At the ML-r²SCAN+rVV10 shifted to the HSE06 gap level, C10H10Cl2CuN2 (space group P2_1/c) shows an onset of direct absorption at 10 per μm of 4.14 eV.

At the ML-r²SCAN+rVV10 shifted to the HSE06 gap level, C18H14AuCl2PO (space group P-1) shows an onset of direct absorption at 10 per μm of 4.07 eV.

According to ML-r²SCAN+U shifted to the HSE06 gap, Cu5Cr2O2(PO4)4 (space group C2) has an onset of direct absorption at 10 per μm of 3.20 eV.

At the ML-r²SCAN+rVV10 shifted to the HSE06 gap level, NaSn2PuF8 (space group P2/m) shows an onset of direct absorption at 10 per μm of 5.60 eV.